Estimated by a model fitted to DFT

Formula; Theory; Remark; Work of separation [J/m²]
Sr(111) in contact with Al-terminated Ti3AlC2(0001); ML-estimated r2SCAN+rVV10; this method has passed no lab check, and failed one on pairs that react; 1.6
I4/m Nb5Se4(110) on I4/mmm BaO2(110); ML-estimated r2SCAN+rVV10; this method failed a lab check: work of separation; 1.61